Estimates for ideal, clean interfaces

{"formula": "ZrRh3(100) (Pm-3m)/PdAs2(100) (Pa-3) interface", "xc": "ML-r2SCAN+rVV10", "ideal work of separation [J/m2]": 3.34}
{"formula": "Ni3Sn4(001) (C2/m)/Rb2HgO2(001) (I4/mmm) interface", "xc": "ML-r2SCAN+rVV10", "remark": "this method failed a lab check: work of separation", "ideal work of separation [J/m2]": 0.3}
{"formula": "AgBr(110) (Fm-3m)/AgGaTe2(101) (I-42d) interface", "xc": "ML-r2SCAN+rVV10", "ideal work of separation [J/m2]": 0.49}
{"formula": "TiAl(101)–LaGaO3(120) interface", "xc": "ML-r2SCAN+rVV10", "remark": "this method failed a lab check: a work of adhesion's change between two substrates", "ideal work of separation [J/m2]": 2.1}
{"formula": "YPd3(111) (Pm-3m)/Cu(111) (Fm-3m) interface", "xc": "ML-r2SCAN+rVV10", "ideal work of separation [J/m2]": 3.1}
{"formula": "VB(010) (Cmcm)/HgIn(11-20) (R-3m) interface", "xc": "ML-r2SCAN+rVV10", "ideal work of separation [J/m2]": 2.85}
{"formula": "Mg(10-10) (P6_3/mmc)/TlInSe2(100) (I4/mcm) interface", "xc": "ML-r2SCAN+rVV10", "remark": "this method failed a lab check: work of separation", "ideal work of separation [J/m2]": 0.74}
{"formula": "Pb(111) on Mo2B(101) (CuAl2 structure)", "xc": "ML-r2SCAN+rVV10", "remark": "this method has passed no lab check, and failed one on pairs that react", "ideal work of separation [J/m2]": 2.31}
{"formula": "TaC(100) (Fm-3m)/Ti2InN(0001) (P6_3/mmc) interface", "xc": "ML-r2SCAN+rVV10", "ideal work of separation [J/m2]": 4}
{"formula": "Ca(001) on TiN(001) (rock salt structure)", "xc": "ML-r2SCAN+rVV10", "remark": "this method has passed no lab check, and failed one on pairs that react", "ideal work of separation [J/m2]": 1.06}
{"formula": "AlAs(110) (F-43m)/Sr2TiO4(110) (I4/mmm) interface", "xc": "ML-r2SCAN+rVV10", "ideal work of separation [J/m2]": 1.22}
{"formula": "Nb5Te4(100) (I4/m)/W(110) (Im-3m) interface", "xc": "ML-r2SCAN+rVV10", "ideal work of separation [J/m2]": 1.58}